Ti(10-11)/h-BN monolayer; ML-r2SCAN+rVV10; unrelaxed work of separation W_sep 1.9 J/m^2
VTe2/BiOBr monolayer; ML-r2SCAN+rVV10; unrelaxed work of separation W_sep 0.2 J/m^2
Sb(01-12)/MoSSe monolayer (Se side down); ML-r2SCAN+rVV10; unrelaxed work of separation W_sep 0.4 J/m^2
TiC(100)/MoSSe monolayer (Se side down); ML-r2SCAN+rVV10; unrelaxed work of separation W_sep 0.4 J/m^2
monolayer ZrS3 on Mo(110); ML-r2SCAN+rVV10; unrelaxed work of separation W_sep 5.0 J/m^2
TaC(100)/h-BN monolayer; ML-r2SCAN+rVV10; unrelaxed work of separation W_sep 0.4 J/m^2
Ag(110)/α-In2Se3 monolayer (tetrahedral In down); ML-r2SCAN+rVV10; unrelaxed work of separation W_sep 0.6 J/m^2
TaN(100)/WSSe monolayer (S side down); ML-r2SCAN+rVV10; unrelaxed work of separation W_sep 1.5 J/m^2
TiTe2/WSSe monolayer (Se side down); ML-r2SCAN+rVV10; unrelaxed work of separation W_sep 0.3 J/m^2
monolayer PtSe2 on NiSi2(111); ML-r2SCAN+rVV10; unrelaxed work of separation W_sep 0.7 J/m^2
Mo(111)/α-In2Se3 monolayer (tetrahedral In down); ML-r2SCAN+rVV10; unrelaxed work of separation W_sep 4.8 J/m^2
Ca2N/WS2 monolayer; ML-r2SCAN+rVV10; unrelaxed work of separation W_sep 1.4 J/m^2
Hf(10-10)/Bi2Se3 monolayer; ML-r2SCAN+rVV10; unrelaxed work of separation W_sep 5.5 J/m^2
monolayer GeSe on Pd(110); ML-r2SCAN+rVV10; unrelaxed work of separation W_sep 3.5 J/m^2
TaN(100)/MoSi2N4 monolayer; ML-r2SCAN+rVV10; unrelaxed work of separation W_sep 0.9 J/m^2
monolayer MoSi2N4 on ZrTe2; ML-r2SCAN+rVV10; unrelaxed work of separation W_sep 0.3 J/m^2
TiS2/BiOI monolayer; ML-r2SCAN+rVV10; unrelaxed work of separation W_sep 0.2 J/m^2
monolayer SnSe2 on PtTe; ML-r2SCAN+rVV10; unrelaxed work of separation W_sep 0.3 J/m^2
Zn(10-10)/SnS2 monolayer; ML-r2SCAN+rVV10; unrelaxed work of separation W_sep 0.5 J/m^2
Zn(0001)/GeS monolayer; ML-r2SCAN+rVV10; unrelaxed work of separation W_sep 0.5 J/m^2
monolayer PtS2 on Mo(110); ML-r2SCAN+rVV10; unrelaxed work of separation W_sep 2.3 J/m^2
IrO2(110)/WSi2N4 monolayer; ML-r2SCAN+rVV10; unrelaxed work of separation W_sep 0.5 J/m^2
monolayer MoSSe (Se side down) on RhTe2; ML-r2SCAN+rVV10; unrelaxed work of separation W_sep 0.3 J/m^2
ZrTe2/ZrS3 monolayer; ML-r2SCAN+rVV10; unrelaxed work of separation W_sep 0.3 J/m^2
ZrTe2/Bi2Te3 monolayer; ML-r2SCAN+rVV10; unrelaxed work of separation W_sep 0.3 J/m^2
monolayer SnS on As(01-12); ML-r2SCAN+rVV10; unrelaxed work of separation W_sep 0.4 J/m^2
ZrSiS/PtS2 monolayer; ML-r2SCAN+rVV10; unrelaxed work of separation W_sep 0.3 J/m^2
Ti(10-10)/HfS2 monolayer; ML-r2SCAN+rVV10; unrelaxed work of separation W_sep 3.4 J/m^2
Ru(0001)/WSSe monolayer (S side down); ML-r2SCAN+rVV10; unrelaxed work of separation W_sep 1.5 J/m^2
ZrTe2/α-In2Se3 monolayer (octahedral In down); ML-r2SCAN+rVV10; unrelaxed work of separation W_sep 0.3 J/m^2
monolayer α-In2Se3 (tetrahedral In down) on IrO2(110); ML-r2SCAN+rVV10; unrelaxed work of separation W_sep 1.1 J/m^2
Ta(110)/arsenene monolayer; ML-r2SCAN+rVV10; unrelaxed work of separation W_sep 3.2 J/m^2